Output of a DFT surrogate:

formula & space group & functional & result \\
\hline
monolayer bismuth selenide supported on molybdenum(111) & - & ML-r2SCAN+rVV10 & unrelaxed work of adhesion 4.4 J m⁻² \\
silver bismuth fluoride (AgBi₄F₁₂) & #139 & ML-r2SCAN & plasma energy 1.1 eV \\
Y-Rh-Zn compound Y₃Rh₈Zn & #160 & ML-r2SCAN & ΔEf -0.6 eV per atom \\
Li₂SbNbO₆ & #146 & ML-r2SCAN & average linear thermal expansion coefficient at 300 K 11 ppm/°C \\